Estimated by a model fitted to DFT

ML-r²SCAN+rVV10 run on Ta2Ni (110) (I4/mcm) deposited on TaNi3 (100) (Pmmn) finished: work of separation = 5.5 J/m²
ML-r²SCAN+rVV10 run on Pm-3m YZn(100) on Fd-3m YPt2(110) finished: work of separation = 3.59 J/m²
ML-r²SCAN+rVV10 run on tantalum hemicarbide (01-11) (P-3m1) deposited on molybdenum diphosphide (111) (Cmc21) finished: work of separation = 3.36 J/m²
ML-r²SCAN+rVV10 run on Im-3m Fe(110) on P6/mmm AlB2(10-11) finished: work of separation = 4.54 J/m²
ML-r²SCAN+rVV10 run on titanium (0001)/palladium silicide (11−21) (Fe2P structure) interface (remark: this method has passed no lab check, and failed one on pairs that react) finished: work of separation = 4.18 J/m²
ML-r²SCAN+rVV10 run on hafnium oxide (210) (Pca21) deposited on indium fluoride (01-12) (R-3c) finished: work of separation = 1.63 J/m²
ML-r²SCAN+rVV10 run on titanium digermanide (001) (Fddd) deposited on Ta2Se (001) (P4/nmm) finished: work of separation = 0.72 J/m²
ML-r²SCAN+rVV10 run on Nb5Te4 (100) (I4/m) deposited on strontium metaantimonate (10-11) (P-31m) (remark: this method failed a lab check: work of separation) finished: work of separation = 0.78 J/m²
ML-r²SCAN+rVV10 run on F-43m DyNiSb(110) on I-42d CuGaSe2(110) finished: work of separation = 1.27 J/m²
ML-r²SCAN+rVV10 run on nickel arsenide (10-11) (P63/mmc) deposited on barium zinc oxysulfide (010) (Cmcm) (remark: this method failed a lab check: work of separation) finished: work of separation = 0.86 J/m²
ML-r²SCAN+rVV10 run on V3B4 (110) (Immm) deposited on potassium bromate (11-20) (R3m) (remark: this method failed a lab check: work of separation) finished: work of separation = 3.52 J/m²
ML-r²SCAN+rVV10 run on titanium (0001)/vanadium monoboride (111) (CrB structure) interface (remark: this method has passed no lab check, and failed one on pairs that react) finished: work of separation = 5.36 J/m²